Machine-learning estimates, not calculations

Calculations on Ga migration by the interstitial mechanism in SiO2 (space group P3221) (α-quartz, charge +3) with ML-predicted r2SCAN yield a rate-limiting migration barrier of 0.2 eV.